Values estimated by a neural network for materials that may not exist (not calculations).

[ML-r2SCAN+rVV10 with HSE06 band edges] MoS2(0001) [P6_3/mmc]/Cs2HgO2(001) [I4/mmm] interface: hole barrier from MoS2 into Cs2HgO2 = -0.38 eV